crystal	functional	remark	ideal work of separation (W_sep) [J/m²]
tetragonal CuAu(001) on trigonal AgScSe2(10-12)	ML-r2SCAN+rVV10	this method failed a lab check	1.76